Estimated by a model fitted to DFT

## body-centered tetragonal In(001) covered by hexagonal Co(10-11)
surrogate r2SCAN+rVV10 results
work of separation: 2.32 J/m²

## rhombohedral RbNdS2(10-11) covered by hexagonal Ru(10-11)
surrogate r2SCAN+rVV10 results
remark: this method failed a lab check: work of separation
work of separation: 1.33 J/m²

## Fm-3m Cu(111) on Cmcm Nb2B3(010)
surrogate r2SCAN+rVV10 results
work of separation: 3.66 J/m²

## anti-Ruddlesden–Popper Ca4Bi2O(001) covered by cubic PmPo(100)
surrogate r2SCAN+rVV10 results
remark: this method failed a lab check: work of separation
work of separation: 1.06 J/m²

## chalcopyrite CuAlTe2(001) covered by grossite CaAl4O7(100)
surrogate r2SCAN+rVV10 results
work of separation: 0.46 J/m²

## F-43m AlSb(111)B on R-3m RbSmSe2(0001)
surrogate r2SCAN+rVV10 results
work of separation: 0.38 J/m²

## Li(110) coating on ThO2(110)
surrogate r2SCAN+rVV10 results
remark: this method failed a lab check: a work of adhesion's change between two substrates
work of separation: 1.09 J/m²

## monoclinic PbTi3O7(001) covered by trigonal AgScSe2(0001)
surrogate r2SCAN+rVV10 results
work of separation: 0.89 J/m²

## cubic KCl(100) covered by bcc Na(100)
surrogate r2SCAN+rVV10 results
remark: this method failed a lab check: work of separation
work of separation: 0.11 J/m²

## tetragonal Ba4As2O(001) covered by cubic Yb(110)
surrogate r2SCAN+rVV10 results
remark: this method failed a lab check: work of separation
work of separation: 0.98 J/m²

## cubic Xe(111) covered by hexagonal SrCuAs(0001)
surrogate r2SCAN+rVV10 results
work of separation: 0.25 J/m²

## bcc Mo(111) covered by cubic CoAl(110)
surrogate r2SCAN+rVV10 results
work of separation: 4.19 J/m²